These calculated values have been blurred a little, so none is exact

crystal	space group	case	method	remark	result
aluminium nitride (AlN)	-	Li substitutional on Al paired with an O substitutional on N	approximate DFT-HSE06	-	binding energy of the complex for neutral pair from neutral constituents (> 0 is attractive) 6.16 eV
alpha-aluminum(III) oxide	R-3c, #167	C substitutional on Al paired with a F substitutional on O	approximate DFT-HSE06	C_Al–F_O can rearrange into a lower defect	binding energy of the complex for (C_Al–F_O)^• formed from C_Al^× + F_O^• (> 0 is attractive) 0.85 eV